Machine-learning estimates, not calculations

Within ML-predicted r2SCAN+rVV10, tetragonal ZrAl3(001) with an orthorhombic ZrPtGe(100) overlayer is found to have a work of separation (WoS) of 3.58 J m-2.

Fm-3m TiC(100) on Pm-3m TiRu(110) was studied in ML-predicted r2SCAN+rVV10, where its work of separation (WoS) equals 3.63 J m-2.

Within ML-predicted r2SCAN+rVV10, P2/c YTaO4(001) on I-42m Cu2ZnGeS4(001) is found to have a work of separation (WoS) of 0.88 J m-2.

Within ML-predicted r2SCAN+rVV10, orthorhombic PbCl2(001) with a hexagonal Pt2B(0001) overlayer (remark: this method failed a lab check: work of separation) is found to have a work of separation (WoS) of 0.93 J m-2.